Surrogate-model predictions

crystal	space group	system	theory	remark	result
HfO2	Pca21	Ta on Hf's site next to W on Hf's site	ML-predicted HSE06	shallow levels aren't counted	trap level E_t − E_v (-8/-7) 5.88 eV
corundum (aluminum(III) oxide)	-	Fe–Cl defect pair (Feᵢ–Clᵢ)	surrogate HSE06	shallow levels aren't counted	trap level E_t − E_v (+3/+4) 0.96 eV